Machine-learning estimates, not calculations

Calculations on interstitial C diffusion in GaP (F-43m) (zinc-blende, charge -2) with estimated r2SCAN yield a diffusion barrier of 1.1 eV. Calculations on a complex of substitutional P on the O site and one N atom in place of a host O atom at nearest-neighbour separation in hexagonal La2O3 with surrogate HSE06 yield a binding energy associated with N_O(-1) + P_O(+5) → N_O–P_O(+4) of 2.71 eV. With ML-estimated HSE06, we obtain for a complex of Cu on the Si site and F substituting for Si in 4H-SiC a reaction energy gain for Cu_Si(-2) + F_Si(-1) → Cu_Si–F_Si(-3) of 0.89 eV. Calculations on substitutional Cu on the Zn site next to the B_Zn substitutional defect in sphalerite (ZnS) with estimated HSE06 yield a reaction energy gain for B_Zn(+1) + Cu_Zn(0) → B_Zn–Cu_Zn(+1) of 0.27 eV. Calculations on the 1NN complex of La at a site normally held by B with Ba on the B sublattice in zinc-blende BAs with ML-predicted HSE06 yield a binding energy of the complex formed via Ba_B(+1) + La_B(0) → Ba_B–La_B(+1) of 0.43 eV. With ML-predicted HSE06, we obtain for diffusing In interstitials in the +3 charge state in garnet Y3Al5O12 a diffusion barrier of 1.05 eV. Calculations on Re occupying one Hf site next to Be on the Hf sublattice in monoclinic HfO2 with ML-HSE06 (remark: shallow levels aren't counted) yield a -2/-3 level relative to the VBM of 5.21 eV. With ML-estimated r2SCAN, we obtain for Pt_i with charge +2 in Si2N2O (orthorhombic) a migration barrier of 0.91 eV. Calculations on Ni migration by the vacancy mechanism in In2O3 (Ia-3) (bixbyite, on In's site, paired with a vacancy of In, charge -3) with estimated r2SCAN yield an energy barrier for diffusion (excluding formation) of 1.88 eV. Calculations on a Re_Zr substitution next to Ta replacing a Zr atom in m-ZrO2 with ML-predicted HSE06 yield a binding energy in the neutral charge state of 0.21 eV. With surrogate HSE06, we obtain for Nb on the Si sublattice immediately neighbouring Y on the Si sublattice in β-Si3N4 (remark: shallow levels aren't counted) a +1/0 charge-state transition energy above the VBM of 0.42 eV. With estimated HSE06, we obtain for Sn(i), q = 0 in ZrSiO4 (I41/amd) (zircon-type) a diffusion barrier of 0.39 eV. Calculations on chlorine on the oxygen site next to a zirconium atom occupying a hafnium site in hafnon, HfSiO4 with ML-HSE06 yield a pair binding energy at total charge -3 of 0.15 eV. With ML-estimated HSE06, we obtain for a Ge atom occupying a C site paired with a Co_i interstitial in C (Fd-3m) a binding energy when E_F lies at mid-gap of -0.19 eV. With ML-predicted HSE06, we obtain for a nearest-neighbor pair of substitutional C on the In sublattice and an As atom occupying an In site in zinc-blende InP a binding energy (positive if they attract) (between neutral defects) of 0.65 eV. Calculations on C on O's site next to interstitial O in α-quartz SiO2 with ML-estimated HSE06 yield an energy lowering upon pairing, C_O(+2) + O_i(0) → C_O–O_i(+2) of 5.16 eV. With ML-HSE06, we obtain for the nearest-neighbour configuration of W at a site normally held by Hf and Zn substituting for Hf in Hf0.5Zr0.5O2 in hafnia's polar orthorhombic form, with Hf and Zr in alternate (001) planes an energy lowering upon pairing, W_Hf(-3) + Zn_Hf(-2) → W_Hf–Zn_Hf(-5) of -0.54 eV. With surrogate HSE06, we obtain for a complex of an extra, interstitial C atom and interstitial Co in Si-I (remark: shallow levels aren't counted) a +1/0 thermodynamic level (from VBM) of 0.53 eV. With ML-estimated HSE06, we obtain for the V_In-Fe_i pair in crystalline InGaZnO4, with Ga and Zn ordered in rows a E_B (neutral) of 6.45 eV. With estimated HSE06, we obtain for the F_N substitutional defect adjacent to one P atom in place of a host B atom in h-BN (P63/mmc) a binding energy (positive if they attract) (Fermi level at the valence band's top) of -3.46 eV. Calculations on migration of interstitial Ge in LiTaO3 (R3c) (rhombohedral, charge +4) with surrogate r2SCAN yield an energy barrier for diffusion (excluding formation) of 2.6 eV. With ML-predicted HSE06, we obtain for interstitial Nb atoms in charge state +5 in GeO2 (P42/mnm) (rutile) an energy barrier for diffusion (excluding formation) of 1.56 eV. Calculations on vacancy-mediated Cd diffusion in Ta (Im-3m) (bcc, on Ta's site, paired with a vacancy of Ta) with ML-predicted r2SCAN yield a long-range migration barrier of 1.03 eV. Calculations on a nearest-neighbor pair of a Zr_Mo substitution and a strontium atom occupying a molybdenum site in bulk 2H-MoS2 with surrogate HSE06 (remark: shallow levels aren't counted) yield a -2/-3 ionization level above the VBM of 1.26 eV.